ML-r²SCAN+rVV10 gives 1L Bi$_2$Se$_3$ on a Mg (10$\bar{1}$0) electrode a unrelaxed work of separation of 1.86 J/m².